Estimates, from a fitted model

ML-estimated band gap [eV]
Cs2HfSe3 is 2.1
HoFe0.4Cr0.6O3 is 2.0
ordered Cd₀.₅Hg₀.₅S is 1.6
C₀.₈₅S₀.₁₅N is 4.7
GaTe₀.₆S₀.₄ is 1.7
BaCeCu0.8Ag0.2S3 is 1.9
Cd₀.₁Mg₁.₉Ge is 0.67
AgI₀.₈Br₀.₂ is 2.5
Ba3SiBi2Se8 is 1.2
Sr₀.₃Ba₀.₇SF is 2.7
CeO₈V₂Y is 2.3
Cs₃Se₄Ta is 2.8
BiS₄SbSn is 1.0
CuSbPbS₀.₃₇Se₂.₆₃ is 0.9
CdSi2ZnSb4 is 1.1
RbNd2AsS7 is 2.4
FeP3I3N3Cl6 is 2.4
Fe₇O₁₂Rb₃ is 1.9
In₃P₂S₂Tl is 1.4
GaBi3Te6 is 0.25
Ba2.43Sr0.57V2Se4O16 is 2.8
H₃OSb is 3.2
Pb₀.₈₉Ba₀.₁₁TiO₃ is 3.6
KCoP₂.₁V₀.₉O₉ is 2.0
SmMgP₀.₀₂As₀.₉₈O is 2.0
ClK₃MoO₄ is 4.6
B0.25Al0.75N is 6.0
Ag0.2Cs0.8Cl is 5.1
O₆Sr₂TaYb is 4.0
Ga₁₂Mg₂O₂₂Sr₂ is 4.8
AsCsS₅Si is 2.7
La1.97Eu0.03O2S is 4.5